| Formula | Symmetry | Case | Theory | Remark | Result |
|---|---|---|---|---|---|
| amorphous Fe53B19Ti20Si8 | - | - | ML-r²SCAN | a learned potential made the glass | density 6.3 g/cm³ |
| I41md TaAs(101) on Pmna PdP2O6(010) | - | - | ML-r2SCAN+rVV10 with HSE06 band edges | this method failed a lab check | electron barrier 2.1 eV |
| hexagonal CdSe (10-10)/chalcopyrite MgSnSb2 (110) | - | - | ML-r2SCAN+rVV10 | this method failed a lab check | work of separation 0.6 J/m² |
| LaInO3 | Ibca | - | ML-r²SCAN | - | shear modulus 47 GPa |
| Si (110)–YPb3 interface, with interfacial S | - | - | ML-r²SCAN | - | interface energy 0.1 J/m² |
| Ba2In2SnRh4 | C2/m | - | ML-r2SCAN+rVV10 | - | estimated band gap 0.0 eV |
| KCsGa2Te3 | P2/m | - | ML-r²SCAN | - | electronic permittivity by r2SCAN 5.9 |
| TbMg (110) contact to Cu2ZnSnSe4 (100) | - | - | ML-r2SCAN+rVV10 with HSE06 band edges | this method failed a lab check; 4f levels left out | electron barrier 0.0 eV |
| Pt (100) contact to BaMgF4 (010) | - | - | ML-r2SCAN+rVV10 with HSE06 band edges | this method failed a lab check | electron barrier 4.2 eV |
| CaLu2Zr2TeO11 | P-31c | at 300 K | ML-r²SCAN | - | isotopically pure lattice thermal conductivity 5 W/(m K) |
| crystalline TiAg on top of amorphous HfO2, with 7 interfacial O atoms per nm² | - | - | ML-r²SCAN | a learned potential made the glass | unrelaxed work of separation 3.8 J/m² |
| MnO | Fm-3m | Mn vacancy (V_Mn) diffusion, ion charge: 2, path: the easiest | ML-r2SCAN on a learned potential's paths | - | migration barrier 0.9 eV |
| monolayer Bi2Te3 on HfSiS | - | - | ML-r2SCAN+rVV10 | - | unrelaxed work of separation 0.3 J/m² |
| Pd (111)/polar orthorhombic hafnia-structured HfO2 (100) interface | - | - | ML-r2SCAN+rVV10 with HSE06 band edges | - | electron barrier 2.5 eV |
| NbCrN on ZnSe(001) | - | - | ML-r2SCAN with HSE06 band edges | this method failed a lab check | electron barrier 1.0 eV |
| Mg3Ga12As14 | P3m1 | - | ML-HSE06 | - | electronic permittivity 10 |